Surrogate-model predictions

Calculations on the N_S–Sc_Mo complex in 2H-molybdenum(IV) sulfide in #194 with ML-predicted HSE06 (remark: shallow levels aren't counted) yield a transition level above valence band (-1/-2) of 0.72 eV.